README: all listed values are machine-learned estimates of what the stated method would give and should not be cited as calculations or measurements. Some random noise has been added.

The binding energy Eb (energy cost of separating the pair) for neutral pair from neutral constituents that ML-HSE06 assigns to the Ni_Si-Ta_i associate in diamond cubic Si is 2.58 eV.
Estimated stepwise interstitial binding energy for one Sc atom in an interstitial position added to the vacancy-dopant cluster In3V in Si (remark: all defects neutral) (ML-HSE06): about 1.6 eV.
Based on ML-HSE06, the association energy (energy released on pairing) for neutral defects for a Pt-on-Ge substitution next to a W-on-Si substitution (PtGe–WSi) in zinc-blende Si0.5Ge0.5 (an ordered alloy) is estimated at 0.5 eV.
This section concerns Cr at an interstitial site held at the vacancy-centred Zn2V cluster in diamond cubic Si, whose capture energy (drop in energy on adding one neutral interstitial to the neutral cluster) in ML-HSE06 is 2.2 eV.
Estimated binding energy of the complex for neutral pair from neutral constituents (energy released on pairing) for Hf on Ge's site next to interstitial vanadium in diamond-cubic Ge (Fd-3m) (ML-HSE06): about 2.0 eV.
If ML-HSE06 is used for the (Mg_Si–Zn_Si) defect complex in diamond cubic Si (Fd-3m, no. 227), the resulting binding energy (positive if they attract) (between neutral defects) is 1.57 eV.
ML-HSE06 predicts the pairing energy (neutral pair from neutral constituents, > 0 is attractive) for H on Ge's site next to interstitial C in diamond-cubic Ge (Fd-3m) to be about 3.2 eV.
The attachment energy (one extra neutral interstitial joining a neutral cluster, positive if bound) for a complex of one vacancy and one Zn on adjoining lattice sites in diamond cubic Si (Fd-3m, cubic) with an interstitial vanadium atom attached, according to ML-HSE06, is about 2.72 eV.
Result for Si containing an interstitial F atom attached to a single Sb2V defect, ML-HSE06 level, trapping energy (energy released when the neutral cluster binds one more neutral interstitial): 2.5 eV.
Using ML-HSE06, we find that the pair binding energy (neutral defects, positive = bound) for an O atom occupying a Ge lattice site complexed with an interstitial S atom in zinc-blende SiGe (an ordered alloy) is 3.01 eV.
The interstitial-to-cluster binding energy that ML-HSE06 assigns to diamond-cubic germanium containing the Cl_i defect attached to the dopant-decorated vacancy Bi2V (remark: all defects neutral) is 2.4 eV.
